Machine-learning estimates for real and hypothetical materials

When the a-SiO2/a-HfO2 heterostructure with a ternary oxide interlayer of 50 cation% Sr and 50 cation% W is calculated with ML-DFT (r2SCAN) (remark: a learned potential made the glass; this method failed a lab check; the HfO2 is largely crystalline), the change in threshold voltage is -0.66 V.
When the a-SiO2/a-HfO2 heterostructure with a ternary oxide interlayer of 50 cation% Nb and 50 cation% P is calculated with ML-DFT (r2SCAN) (remark: a learned potential made the glass; this method failed a lab check; the HfO2 is largely crystalline), the change in threshold voltage is -0.38 V.
When amorphous SiO2/HfO2 with an oxide layer of Yb is calculated with ML-DFT (r2SCAN) (remark: a learned potential made the glass; this method failed a lab check; the HfO2 is largely crystalline), the change in threshold voltage is -0.25 V.
We ran ML-DFT (r2SCAN) on amorphous SiO2/HfO2 with an oxide layer of 75% In and 25% Sn (remark: a learned potential made the glass; this method failed a lab check; the HfO2 is largely crystalline) and found that its change in threshold voltage is -0.13 V.
When a-SiO2/PO_x/a-HfO2 (3.6×10¹⁴ P atoms/cm² in the interlayer) is calculated with ML-DFT (r2SCAN) (remark: a learned potential made the glass; this method failed a lab check; the HfO2 is largely crystalline), the change in threshold voltage is -0.48 V.
We ran ML-DFT (r2SCAN) on amorphous SiO2/HfO2 with an oxide layer of 50% Ac and 50% Ce, at 3.6×10¹⁴ cations/cm² (remark: a learned potential made the glass; this method failed a lab check; the HfO2 is largely crystalline) and found that its change in threshold voltage is -0.54 V.
When the a-SiO2/a-HfO2 heterostructure with a ternary oxide interlayer of 75 cation% Tc and 25 cation% Sr is calculated with ML-DFT (r2SCAN) (remark: a learned potential made the glass; this method failed a lab check; the HfO2 is largely crystalline), the change in threshold voltage is -0.53 V.
When (Ba,Sn)O_x-inserted amorphous SiO2/HfO2 at a cation dose of 3.6×10¹⁴ cm⁻² (50% Ba, 50% Sn) is calculated with ML-DFT (r2SCAN) (remark: a learned potential made the glass; this method failed a lab check; the HfO2 is largely crystalline), the change in threshold voltage is -0.80 V.
We ran ML-DFT (r2SCAN) on amorphous SiO2/HfO2 with an oxide layer of 75% Be and 25% Ti (remark: a learned potential made the glass; this method failed a lab check; the HfO2 is largely crystalline) and found that its change in threshold voltage is 0.12 V.
We ran ML-DFT (r2SCAN) on the a-SiO2/a-HfO2 heterostructure with a ternary oxide interlayer of 75 cation% V and 25 cation% Dy (remark: a learned potential made the glass; this method failed a lab check; the HfO2 is largely crystalline) and found that its change in threshold voltage is -0.21 V.
We ran ML-DFT (r2SCAN) on the a-SiO2/a-HfO2 heterostructure with a ternary oxide interlayer of 50 cation% Li and 50 cation% Ga (remark: a learned potential made the glass; this method failed a lab check; the HfO2 is largely crystalline) and found that its change in threshold voltage is -0.52 V.
We ran ML-DFT (r2SCAN) on a-SiO2/PmO_x/a-HfO2 (10.9×10¹⁴ Pm atoms/cm² in the interlayer) (remark: a learned potential made the glass; this method failed a lab check; the HfO2 is largely crystalline) and found that its change in threshold voltage is -0.55 V.